Learned estimates of DFT results for possibly hypothetical materials (not calculations)

ML-r²SCAN run on Y8AlIn12Au3 [P-3m1] finished: estimated band gap = 0.00 eV
ML-r²SCAN run on glassy TiO2–Al2O3 (86.4 mol% TiO2, 13.6 mol% Al2O3) (remark: a learned potential made the glass) finished: static dielectric constant = 24.3
ML-r²SCAN run on CaSr4Co2 [P-1, no. 2] finished: estimated band gap = 0.00 eV
ML-r2SCAN+rVV10 with HSE06 band edges run on Cu2InGaSe4 [I-42m, no. 121], substitutional nitrogen impurity at the selenium site (NSe) (remark: further charges may be stable) finished: transition level above valence band (0/-1) = 0.10 eV
ML-r2SCAN+rVV10 run on glassy Al0.56Ca0.35Ba0.09O0.51N0.51 (remark: a learned potential made the glass) finished: density = 3.31 g/cm³
ML-r²SCAN run on a-SiO2/a-HfO2 (oxide layer: 75% Ac + 25% Te) (remark: a learned potential made the glass; this method failed a lab check; the HfO2 is largely crystalline) finished: threshold shift = -0.653 V
ML-r2SCAN+U run on Li2CoF4 [Imma, no. 74] finished: mean electron effective mass = 24.7 electron masses
ML-r²SCAN run on Mg2AgAu(110) [Fm-3m, no. 225] finished: work function = 4.11 eV
ML-r²SCAN run on LaCdB5O10 [P21/c] finished: shear modulus = 71 GPa
ML-r2SCAN+rVV10 with HSE06 band edges run on Ag(110)/RbHoS2(10-14) interface (remark: this method failed a lab check; 4f levels left out) finished: electron barrier = 0.78 eV
ML-r2SCAN+rVV10 run on La3Ti2PSN2 [P-3m1, no. 164] finished: formation energy = -1.66 eV per atom
ML-r²SCAN run on Cs2CaZn2O4 [C2/m, no. 12] finished: hole mass = 3.8 m_e
ML-r2SCAN+rVV10 with HSE06 band edges run on cubic ZnS(110)/AlInN2(100) [wurtzite (11-20)] heterostructure finished: valence offset (film less substrate) = 0.06 eV
ML-r²SCAN run on Ba4SiTe2 [I-42d] finished: shear modulus = 15.7 GPa
ML-r2SCAN+rVV10 run on Cd2Hg2Te4Mo3S8 [P-1, no. 2] (remark: without LO-TO splitting) finished: highest zone-center phonon frequency = 433 cm⁻¹
ML-r2SCAN+rVV10 run on TeO2(100)/Ba3V2O8(01-12) (remark: this method failed a lab check) finished: work of separation = 0.68 J/m²
ML-r²SCAN run on ThTiNi2Cu2Ga2 [P-4m2, no. 115] finished: plasma frequency = 3.36 eV
ML-r²SCAN run on CuRh2O4 [Pmmn] finished: mean electron effective mass = 4.4 electron masses
ML-r²SCAN run on Ti3Cl3B4(0001) [P-3m1, no. 164] finished: work function = 4.40 eV
ML-HSE06 run on PaIO6 [R-3, no. 148] finished: estimated band gap = 4.01 eV
ML-r²SCAN run on BeZn2CdCu4Se8 [Pm, no. 6], neutral selenium monovacancy (VSe), in the selenium-rich limit finished: formation energy = 0.99 eV
ML-r2SCAN with HSE06 band edges run on CuGaTeS [Cc], Ru on Cu's site, in the growth that favours it most (remark: further charges may be stable) finished: formation energy with Fermi level in mid gap = 2.52 eV
an ML model of a dielectric-dependent hybrid + SOC run on CaSnO3/AgTa0.5Nb0.5O3 on SrTiO3(001) (remark: this method failed a lab check) finished: hole barrier from the first layer into the second = -1.53 eV
ML-DD-RSH-CAM run on LiInMo3O8 [P3m1, no. 156], substitutional dysprosium impurity at the lithium site (DyLi) (remark: further charges may be stable; 4f levels left out) finished: transition level above valence band (+1/0) = 2.54 eV